According to ML-r2SCAN with HSE06's shift, a-Ge0.52Ta0.48O2.24 (remark: a learned potential made the glass; this method failed a lab check) has an estimated Tauc band gap of 4.99 eV.
According to an ML model of a dielectric-dependent hybrid + spin-orbit coupling, the lanthanum scandate/Y0.5Bi0.5Al0.25Sc0.75O3 interface, pseudomorphic on SrTiO3(001) (remark: this method failed a lab check) has a band offset VBM(LaScO3) − VBM(Y0.5Bi0.5Al0.25Sc0.75O3) of -1.00 eV.